Approximate values from a learned model for real and hypothetical materials (not calculations):

[ML-r2SCAN+rVV10] NbAs(101)/ScNiSb(100) interface (remark: this method failed a lab check): ideal work of separation (W_sep) = 2.46 J/m²
[ML-r2SCAN+rVV10] Fm-3m BaF2(111) on P-3m1 SrMg2Sb2(10-11), fit 2 (remark: this method failed a lab check): ideal work of separation (W_sep) = 0.58 J/m²
[ML-r2SCAN+rVV10] Amm2 KNbO3(010) on Pm-3n Mo3Si(100), fit 2 (remark: this method failed a lab check): ideal work of separation (W_sep) = 1.77 J/m²
[ML-r2SCAN+rVV10] I4/mmm HfH2(112) on Fm-3m YB12(100) (remark: this method failed a lab check): ideal work of separation (W_sep) = 3.55 J/m²
[ML-r2SCAN+rVV10] ZrMo2(111)/rhombohedral Al2O3(01-12) interface (remark: this method failed a lab check): ideal work of separation (W_sep) = 2.20 J/m²
[ML-r2SCAN+rVV10] TiAl(110)/SiS2(010) interface (remark: this method failed a lab check): ideal work of separation (W_sep) = 1.09 J/m²
[ML-r2SCAN+rVV10] Sc2O2S(0001)/RbF(100) interface (remark: this method failed a lab check): ideal work of separation (W_sep) = 0.40 J/m²
[ML-r2SCAN+rVV10] SrZnO2(100)/ScNbO4(010) interface (remark: this method failed a lab check): ideal work of separation (W_sep) = 1.29 J/m²
[ML-r2SCAN+rVV10] I-42m Cu2ZnSiTe4(001) on Fm-3m Co2FeAl(100) (remark: this method failed a lab check): ideal work of separation (W_sep) = 2.32 J/m²
[ML-r2SCAN+rVV10] Na(110)/Sc2S3(001) interface (remark: this method failed a lab check): ideal work of separation (W_sep) = 0.89 J/m²
[ML-r2SCAN+rVV10] Fm-3m Be2C(111) on R-3m Bi2Te2Se(0001) (remark: this method failed a lab check): ideal work of separation (W_sep) = 0.38 J/m²
[ML-r2SCAN+rVV10] NiSb(10-11)/KMnF3(100) interface (remark: this method failed a lab check): ideal work of separation (W_sep) = 0.86 J/m²
[ML-r2SCAN+rVV10] Th2N2Te(101)/RbO(011) interface, coincidence cell 2 (remark: this method failed a lab check): ideal work of separation (W_sep) = 0.73 J/m²
[ML-r2SCAN+rVV10] ZnTe(110)/Au(110) interface, coincidence cell 4 (remark: this method failed a lab check): ideal work of separation (W_sep) = 1.23 J/m²
[ML-r2SCAN+rVV10] R-3m Y2C(0001) on P-6m2 WC(10-10) (remark: this method failed a lab check): ideal work of separation (W_sep) = 3.88 J/m²
[ML-r2SCAN+rVV10] MgIn2S4(100)/Nb2B3(010) interface (remark: this method failed a lab check): ideal work of separation (W_sep) = 2.95 J/m²
[ML-r2SCAN+rVV10] ScPd3(100)/monoclinic Al2O3(100) interface (remark: this method failed a lab check): ideal work of separation (W_sep) = 0.98 J/m²
[ML-r2SCAN+rVV10] R-3m PtCoO2(0001) on P3121 AlPO4(10-10) (remark: this method failed a lab check): ideal work of separation (W_sep) = 1.87 J/m²
[ML-r2SCAN+rVV10] AlN(10-10)/TiS3(001) interface (remark: this method failed a lab check): ideal work of separation (W_sep) = 0.55 J/m²
[ML-r2SCAN+rVV10] SrAu2O4(110)/RbDyO2(0001) interface, coincidence cell 2 (remark: this method failed a lab check): ideal work of separation (W_sep) = 0.85 J/m²
[ML-r2SCAN+rVV10] HoTl(110)/MgB2(10-10) interface (remark: this method failed a lab check): ideal work of separation (W_sep) = 3.32 J/m²
[ML-r2SCAN+rVV10] Mn2Au(110)/ZrMo2(110) interface (remark: this method failed a lab check): ideal work of separation (W_sep) = 3.65 J/m²
[ML-r2SCAN+rVV10] ZnPdF6(12-32)/SrSnO3(001) interface (remark: this method failed a lab check): ideal work of separation (W_sep) = 1.54 J/m²
[ML-r2SCAN+rVV10] ThCu2P2(0001)/WSe2(0001) interface (remark: this method failed a lab check): ideal work of separation (W_sep) = 0.46 J/m²